Output of a DFT surrogate for possibly hypothetical materials:

According to ML-r2SCAN+rVV10, a trigonal SiO₂(101̄1)/cubic CsPbBr₃(110) stack has a dipole potential step across the interface of 1.64 eV.
According to ML-r2SCAN+rVV10, I4/mmm Ca4P2O(110) on Pa-3 RuS2(100) has a dipole potential step across the interface of -2.03 eV.
According to ML-r2SCAN+rVV10, a monoclinic ZrO₂(110)/monoclinic La₂SiO₅(100) stack has a dipole potential step across the interface of 1.15 eV.
According to ML-r2SCAN+rVV10, an orthorhombic RuP₂(010)/InSe(0001) [P6₃/mmc] stack has a dipole potential step across the interface of 0.23 eV.
According to ML-r2SCAN+rVV10, Fm-3m Pt(111) on I-42d CuGaSe2(101) has a dipole potential step across the interface of 0.85 eV.
At the ML-r2SCAN+rVV10 level, P63/mmc C(0001) on P-3m1 CaMg2Bi2(10-11) shows a dipole potential step across the interface of 0.04 eV.
According to ML-r2SCAN+rVV10, a cubic Ag(110)/hexagonal WS₂(0001) stack has a dipole potential step across the interface of -0.14 eV.
According to ML-r2SCAN+rVV10, an orthorhombic RuSb₂(010)/trigonal Nd₂O₃(0001) stack has a dipole potential step across the interface of 0.79 eV.
According to ML-r2SCAN+rVV10, an orthorhombic Ru₂Si(010)/cubic ScAuSn(110) stack has a dipole potential step across the interface of 0.61 eV.
According to ML-r2SCAN+rVV10, a cubic Lu₂Ti₂O₇(110)/rhombohedral Ba₂PCl(0001) stack, lattice match 2 has a dipole potential step across the interface of -0.45 eV.
At the ML-r2SCAN+rVV10 level, a tetragonal MgF₂(101)/rhombohedral ZnSnF₆(011̄2) stack shows a dipole potential step across the interface of -0.95 eV.
At the ML-r2SCAN+rVV10 level, Pm-3m ZrRu(110) on Pnma CaSc2O4(001) shows a dipole potential step across the interface of 1.55 eV.